Surrogate-model predictions:

KGeTaO5 (No. 15), Ge_Ta + Ta_Ge antisite pair, charge: 0 by ML-DFT (r2SCAN) → energy to exchange two nearby atoms 1.53 eV
Sc5Sn3Si (No. 193) by ML-DFT (r2SCAN) → estimated band gap 0.00 eV
Ni5S7O26 (P2) by ML-r²SCAN+U+rVV10 → energy of formation -1.41 eV per atom
Hf2RuPt5 (Pbam) by ML-DFT (r2SCAN) → plasma frequency 3.78 eV
film of orthorhombic Ag3PSe4(010) on monoclinic BiVO4(11-1) by ML-r²SCAN+rVV10 (remark: this method failed a lab check) → work of separation 0.37 J/m²
SrNiRhSn2 (No. 129), neutral vacancy on the Ni sublattice, μ_Ni at the Ni-rich limit by ML-DFT (r2SCAN) → defect formation energy 0.60 eV
BaFeAlGe2 (No. 155) by ML-DFT (r2SCAN) → shear modulus 36.4 GPa
Bi(0001)/C-terminated antiperovskite-type Ti3AlC(001) interface by ML-r²SCAN+rVV10 (remark: this method failed a lab check) → work of separation 1.12 J/m²
BaAl (No. 221) by ML-DFT (r2SCAN) → bulk modulus 26.0 GPa
GdZnPO (R-3m), O vacancy by ML-r²SCAN with HSE06 band edges (remark: further charges may be stable) → transition level above valence band (+1/0) 0.98 eV
copper thiogallate (No. 122), substitutional Ni on the Cu site by ML-hybrid DFT (HSE06) (remark: further charges may be stable) → transition level above valence band (+1/0) 0.70 eV
In8W7Se14S8 (No. 174), vacancy on the W sublattice by ML-r²SCAN with HSE06 band edges (remark: further charges may be stable) → transition level above valence band (0/-1) 0.57 eV
Sc-doped Pt at 450 K by ML-DFT (r2SCAN) → free energy of segregation to grain boundaries -0.20 eV
BaSnSiS4 (No. 11), (10-3) face by ML-r²SCAN+rVV10 → surface energy 0.33 J/m²
Rb2CoAsF10 (No. 215) by ML-r²SCAN+U → energy of formation -2.47 eV per atom
InGaAs (In fraction 0.5)/Al0.25Ga0.75As0.4375P0.5625, (110) orientation, at the in-plane lattice constant of GaAs by ML-HSE06 + spin-orbit coupling (remark: this method failed a lab check) → hole barrier from the first layer into the second 0.56 eV
amorphous silicon aluminum boron oxynitride (Al/(Si+Al+B) = 0.14, B/(Si+Al+B) = 0.11, N/(N+O) = 0.42) by ML-r²SCAN with HSE06's shift (remark: a learned potential made the glass; this method failed a lab check) → estimated Tauc gap 5.30 eV
amorphous Hf71Ta19Al5Zr5 oxide by ML-r²SCAN+rVV10 (remark: a learned potential made the glass) → density 8.80 g/cm³
TiZn3 on Si(001) by ML-r²SCAN with HSE06 band edges (remark: this method failed a lab check) → electron barrier 0.29 eV
Na3CaEr3V2PtO13 (No. 74), antisite Pt on the Ca sublattice by ML-r²SCAN with HSE06 band edges (remark: further charges may be stable; 4f levels left out) → transition level above valence band (0/-1) 1.50 eV
amorphous La48Al30Si22 oxide by ML-hybrid DFT (HSE06) (remark: a learned potential made the glass) → estimated gap with tail states 5.43 eV
LaTa3O9 (P21/m), Ta on La's site by ML-DD-RSH-CAM (remark: further charges may be stable) → transition level above valence band (+1/0) 5.05 eV
InAlAs (In fraction 0.6875)/AlGaSb (Al fraction 0.0625), (110) orientation, at the in-plane lattice constant of GaSb by ML-HSE06 + spin-orbit coupling (remark: this method failed a lab check) → electron barrier from the first layer into the second 0.71 eV
Li5CrI2Cl6 (No. 65) by ML-r²SCAN+U → hole mass 1.68 m_e
HfGe7O16 (No. 69) by ML-DFT (r2SCAN) → bulk modulus 249 GPa
ML WSSe (Se side down) on a TiS2 electrode by ML-r²SCAN+rVV10 → unrelaxed work of separation 0.30 J/m²
In0.1875Al0.125Ga0.6875As/AlAsP (P fraction 0.875), (001) orientation, at the in-plane lattice constant of GaP by ML-HSE06 + spin-orbit coupling (remark: this method failed a lab check) → electron barrier from the first layer into the second -0.37 eV
amorphous Zr66Ge34 oxide by ML-r²SCAN+rVV10 (remark: a learned potential made the glass) → Young's modulus 113 GPa
ordered Na0.75Li0.25Br (No. 65) by ML-r²SCAN+rVV10 → bulk modulus 24.2 GPa
Sc3RuC4 deposited on BAs(001) by ML-DFT (r2SCAN) → interface energy 0.08 J/m²
film of cubic PbTe(100) on cubic GaSb(110) by ML-r²SCAN+rVV10 (remark: this method failed a lab check) → work of separation 0.44 J/m²
ordered MgGa0.5Al1.5 (No. 166) by ML-DFT (r2SCAN) → bulk modulus 68 GPa